A fitted model's guesses for materials that may not exist (not calculations).

[ML-r2SCAN+U and HSE06] NiPdF6 [R-3]: static dielectric constant ε0 = 5.10
[ML-HSE06 with spin–orbit coupling] InxGa1−xAs (x = 0.125)/InxGa1−xP (x = 0.625) heterojunction on a (001) GaAs substrate (remark: this method failed a lab check): VBM of the first layer relative to the second layer = 0.47 eV
[ML-r2SCAN] (21-31)-oriented Tl3Sc5O12 surface [R3]: surface energy per unit area = 1.04 J m⁻²
[ML-r2SCAN with HSE06 band edges] CsCu3S2 [C2/m], As on S's site (remark: further charges may be stable): donor level (+/0) above Ev = 0.02 eV
[ML-r2SCAN] La7Lu7BeO22 [Amm2], temperature: 300: mean κ_lat at 300 K with no phonon–isotope scattering (r2SCAN phonon BTE) = 3.6 W m⁻¹ K⁻¹
[ML-HSE06] barium tellurite [P2_1/c]: high-frequency dielectric constant = 3.37
[ML-r2SCAN] Si(001) contacted by Cr, with interfacial Zn: areal energy density of the interface = 1.11 J m⁻²
[ML-r2SCAN+rVV10] cubic BaNbO3(100) on top of tetragonal Bi2O2Te(112) (remark: this method failed a lab check): work of separation per unit area = 1.56 J m⁻²
[ML-HSE06] Mg5ZnO6 [Pmmn]: E_form = -2.61 eV atom⁻¹
[ML-RPBE] (10-11)-oriented La2TeS surface [R-3m]: adsorption energy of atomic nitrogen at the GGA-RPBE level = -0.78 eV
[ML-r2SCAN+rVV10] amorphous Si10Sb90 (remark: a learned potential made the glass): energy of formation ΔEf = 0.12 eV atom⁻¹
[ML-r2SCAN and r2SCAN+rVV10] MoO(SO4)2 [P2_1/c]: high-frequency dielectric constant = 2.87